## TaRu in Pm-3m
ML-r²SCAN results
α_V/3 at 300 K: 7.4 ×10⁻⁶ K⁻¹

## monoclinic MgZn2Te3 in Cc, no. 9
ML-r2SCAN+rVV10, quasi-harmonic to first order results
r2SCAN-calculated average linear thermal expansivity at T = 300 K: 7.2 ×10⁻⁶ K⁻¹

## orthorhombic La3Cd5Bi3F2 in Pbam, no. 55
ML-r2SCAN+rVV10, quasi-harmonic to first order results
r2SCAN-calculated average linear thermal expansivity at T = 300 K: 16.9 ×10⁻⁶ K⁻¹

## hexagonal BaZnSi in P63/mmc, no. 194
ML-r²SCAN results
α_V/3 at 300 K: 13.6 ×10⁻⁶ K⁻¹

## tetragonal SrY2PdO5 in P4/mbm, no. 127
ML-r²SCAN results
α_V/3 at 300 K: 12.4 ×10⁻⁶ K⁻¹

## hexagonal calcium hexaaluminate (CaAl12O19) in P63mc, no. 186
ML-r2SCAN+U results
α_V/3 at 300 K: 6.7 ×10⁻⁶ K⁻¹

## tetragonal Cr4O5 in P42/nmc, no. 137
ML-r²SCAN results
α_V/3 at 300 K: 6.8 ×10⁻⁶ K⁻¹

## triclinic ordered In0.5Ga1.5Ge3As6 in P1, no. 1
ML-r2SCAN+rVV10 results
α_V/3 at 300 K: 6.4 ×10⁻⁶ K⁻¹

## tetragonal Mn2Si6Ir7Au8 in P4/mmm, no. 123
ML-r²SCAN results
α_V/3 at 300 K: 10.6 ×10⁻⁶ K⁻¹

## In7GaAg8S16 in Amm2
ML-r²SCAN results
α_V/3 at 300 K: 6.5 ×10⁻⁶ K⁻¹

## orthorhombic TmFeC2 in Amm2, no. 38
ML-r2SCAN, quasi-harmonic to first order results
r2SCAN-calculated average linear thermal expansivity at T = 300 K: 7.0 ×10⁻⁶ K⁻¹

## SrLaRhTiO6 in P-1
ML-r²SCAN results
α_V/3 at 300 K: 7.8 ×10⁻⁶ K⁻¹

## orthorhombic Ti3S2O4 in Pbam, no. 55
ML-r²SCAN results
α_V/3 at 300 K: 10.9 ×10⁻⁶ K⁻¹

## monoclinic Ti2V2O9 in C2/c, no. 15
ML-r2SCAN, quasi-harmonic to first order results
r2SCAN-calculated average linear thermal expansivity at T = 300 K: 4.8 ×10⁻⁶ K⁻¹

## Th4Sn4Ge3P in P-421m
ML-r2SCAN, quasi-harmonic to first order results
r2SCAN-calculated average linear thermal expansivity at T = 300 K: 11.2 ×10⁻⁶ K⁻¹

## cubic La4Hf6Pd19 in I23, no. 197
ML-r2SCAN, quasi-harmonic to first order results
r2SCAN-calculated average linear thermal expansivity at T = 300 K: 11.3 ×10⁻⁶ K⁻¹

## monoclinic ZrFeGaC in P2/c, no. 13
ML-r2SCAN, quasi-harmonic to first order results
r2SCAN-calculated average linear thermal expansivity at T = 300 K: 8.2 ×10⁻⁶ K⁻¹

## orthorhombic YTiNbO6 in Pna21, no. 33
ML-r2SCAN+U results
α_V/3 at 300 K: 7.2 ×10⁻⁶ K⁻¹

## orthorhombic Ti3InB4 in Fmm2, no. 42
ML-r2SCAN, quasi-harmonic to first order results
r2SCAN-calculated average linear thermal expansivity at T = 300 K: 7.3 ×10⁻⁶ K⁻¹

## tetragonal Sc4As3Se in I4/mmm, no. 139
ML-r2SCAN+rVV10 results
α_V/3 at 300 K: 10.6 ×10⁻⁶ K⁻¹

## triclinic La5Mn5O16 in P1, no. 1
ML-r2SCAN, quasi-harmonic to first order results
r2SCAN-calculated average linear thermal expansivity at T = 300 K: 9.5 ×10⁻⁶ K⁻¹

## monoclinic CaMg2Zn2Ge2P6 in C2/m, no. 12
ML-r²SCAN results
α_V/3 at 300 K: 10.6 ×10⁻⁶ K⁻¹

## hexagonal Hf6CoSi2 in P-62m, no. 189
ML-r²SCAN results
α_V/3 at 300 K: 8.1 ×10⁻⁶ K⁻¹

## hexagonal SrNi6Si4 in P6/mmm, no. 191
ML-r2SCAN, quasi-harmonic to first order results
r2SCAN-calculated average linear thermal expansivity at T = 300 K: 12.0 ×10⁻⁶ K⁻¹

## trigonal Li6Ni2Bi3SbTe3 in P-3m1, no. 164
ML-r2SCAN+rVV10, quasi-harmonic to first order results
r2SCAN-calculated average linear thermal expansivity at T = 300 K: 22.5 ×10⁻⁶ K⁻¹

## Sr3Ag8In3 in C2/m
ML-r2SCAN, quasi-harmonic to first order results
r2SCAN-calculated average linear thermal expansivity at T = 300 K: 19.7 ×10⁻⁶ K⁻¹

## rhombohedral Ca6CrRuN6 in R3, no. 146
ML-r2SCAN, quasi-harmonic to first order results
r2SCAN-calculated average linear thermal expansivity at T = 300 K: 10.0 ×10⁻⁶ K⁻¹

## trigonal Bi4GaTe7 in P-3m1, no. 164
ML-r2SCAN+rVV10, quasi-harmonic to first order results
r2SCAN-calculated average linear thermal expansivity at T = 300 K: 16.8 ×10⁻⁶ K⁻¹

## orthorhombic TaNiRe in Pnma, no. 62
ML-r2SCAN, quasi-harmonic to first order results
r2SCAN-calculated average linear thermal expansivity at T = 300 K: 6.3 ×10⁻⁶ K⁻¹

## cubic Cr3Mn2O in P4132, no. 213
ML-r2SCAN, quasi-harmonic to first order results
r2SCAN-calculated average linear thermal expansivity at T = 300 K: 13.9 ×10⁻⁶ K⁻¹

## monoclinic Ga3BO6 in Cm, no. 8
ML-r²SCAN results
α_V/3 at 300 K: 5.9 ×10⁻⁶ K⁻¹

## Fe2TiSb in P-4m2
ML-r²SCAN results
α_V/3 at 300 K: 12.0 ×10⁻⁶ K⁻¹